At the ML-r2SCAN meta-GGA level, La9Mn6In3C5 (Cmcm) shows an average linear thermal expansivity at T = 300 K of 10.9 ppm/°C. According to ML-r2SCAN+rVV10 with HSE06 band edges, the Mo(110)/1L-Bi2Te3 junction (remark: this method failed a lab check) has an electron Schottky barrier of -0.68 eV. At the ML-r2SCAN meta-GGA level, CsSn (P1) (at 300 K) shows a κ_lat without phonon-isotope scattering of 0.240 W/(m·K). According to ML-r2SCAN meta-GGA, Gd3Si5 on GaP(110) has a specific interfacial energy of -0.11 J/m². At the ML-r2SCAN meta-GGA level, Be in Cu at 800 K shows a grain boundary segregation free energy of -0.40 eV. According to ML-r2SCAN+rVV10, amorphous AlYSrOxNy (Al:Y:Sr = 73:16:11, O:N = 86:14) (remark: a learned potential made the glass) has a density of 3.65 g/cm3. According to ML-r2SCAN meta-GGA, Gd3Ho2Hf2Ga2H3O16 (C2/c) has a bulk elastic modulus of 147 GPa. At the ML-DD-RSH-CAM level, a strontium vacancy in Sr2ScAlO5 (Ima2) (remark: further charges may be stable) shows a (0/-) level relative to the valence band maximum of 1.55 eV. At the ML-r2SCAN meta-GGA level, Y2MnZrS6 (P21/c) (at 300 K) shows a κ_lat without phonon-isotope scattering of 1.56 W/(m·K). At the ML-r2SCAN with HSE06 band edges level, cadmium replacing calcium in CaDy2Te4 (C2/m) (in the growth that favours it most) (remark: further charges may be stable) shows a ΔH_f (E_F = E_VBM + E_g/2) of 0.37 eV. At the ML-DFT (PBEsol) level, ScSi2 (scandium disilicide) (Cmcm) shows a formation energy from the elements of -0.57 eV/atom. At the ML-r2SCAN meta-GGA level, K2PaTaO6 (Fm-3m) shows a bulk elastic modulus of 167 GPa. At the ML-r2SCAN with hybrid band edges level, amorphous P0.7Ta0.3O2.5 on 4H-SiC (remark: a learned potential made the glass; this method failed a lab check) shows a conduction-edge offset (P0.7Ta0.3O2.5 relative to 4H-SiC) of 2.54 eV. At the ML-r2SCAN, quasi-harmonic to first order level, ScZr2N4 (P6/mmm) shows a r²SCAN orientation-averaged coefficient of linear thermal expansion at 300 K of 8.7 ppm/°C. At the ML-r2SCAN meta-GGA level, crystalline MoAgN2 on amorphous HfO2 (remark: a learned potential made the glass; this method failed a lab check) shows a WF_eff of 4.28 eV. At the ML-r2SCAN with HSE06 band edges level, ZrMo2 on Ge(001) (remark: this method failed a lab check) shows an electron Schottky barrier of 0.43 eV. At the ML-r2SCAN meta-GGA level, Ti2Ta3 (P4/m) shows a bulk elastic modulus of 161 GPa. At the ML-r2SCAN meta-GGA level, the Zr2W3Si (10-11) surface (P63/mmc) shows an electron work function of 3.53 eV. At the ML-r2SCAN meta-GGA level, amorphous Si67Be28P5 oxide (remark: a learned potential made the glass) shows an ε(0) of 4.39. According to ML-r2SCAN meta-GGA, CaTiTaPt2 (P6/mmm) has a bulk elastic modulus of 137 GPa. At the ML-r2SCAN+rVV10 level, amorphous Ge0.19As0.46Se0.35 (remark: a learned potential made the glass) shows a modulus of elasticity of 23.3 GPa. At the ML-r2SCAN+rVV10 with HSE06 band edges level, GaF3(10-14) on top of PbZrO3(001) shows a valence-band offset (GaF3 minus PbZrO3) of -4.01 eV. According to ML-r2SCAN with HSE06 band edges, the RhO2/α-Ga2O3(0001) metal-semiconductor junction (remark: this method failed a lab check) has an electron Schottky barrier of 2.85 eV. At the ML-HSE06+SOC level, the interface of In0.0625Al0.0625Ga0.875As0.625P0.3125Sb0.0625 with GaAs0.25P0.625Sb0.125 on a (001) GaAs substrate (remark: this method failed a lab check) shows a conduction-band offset (GaAs0.25P0.625Sb0.125 minus In0.0625Al0.0625Ga0.875As0.625P0.3125Sb0.0625) of 0.15 eV.